{"formula": "SrCuSH", "sg": "P4/nmm", "case": "O_H", "xc": "ML-r²SCAN with HSE06 band edges", "remark": "further charges may be stable", "(0/−) CTL above the VBM [eV]": 1.2}
{"formula": "indium(II) oxide (InO)", "sg": "R-3m", "case": "N_O", "xc": "ML-DD-RSH-CAM", "remark": "further charges may be stable", "(0/−) CTL above the VBM [eV]": 1.1}
{"formula": "ZnWN2", "sg": "P63/mmc", "case": "Li_Zn", "xc": "ML-DD-RSH-CAM", "remark": "further charges may be stable", "(0/−) CTL above the VBM [eV]": 0.0}
{"formula": "LaPS4", "sg": "I41/acd", "case": "Zn_La", "xc": "ML-r²SCAN+rVV10 with HSE06 band edges", "remark": "further charges may be stable", "(0/−) CTL above the VBM [eV]": 1.0}
{"formula": "Li8N2Te", "sg": "I41md", "case": "Ta_Li", "xc": "ML-HSE06", "remark": "further charges may be stable", "(0/−) CTL above the VBM [eV]": 3.2}
{"formula": "Pb2O3", "sg": "R-3", "case": "O vacancy", "xc": "ML-DD-RSH-CAM", "remark": "further charges may be stable", "(0/−) CTL above the VBM [eV]": 2.3}
{"formula": "chalcopyrite magnesium germanium diarsenide", "case": "Si_As", "xc": "ML-r²SCAN with HSE06 band edges", "remark": "further charges may be stable", "(0/−) CTL above the VBM [eV]": 0.4}
{"formula": "YOF", "sg": "P21/c", "case": "S on F's site", "xc": "ML-r²SCAN with HSE06 band edges", "remark": "further charges may be stable", "(0/−) CTL above the VBM [eV]": 1.9}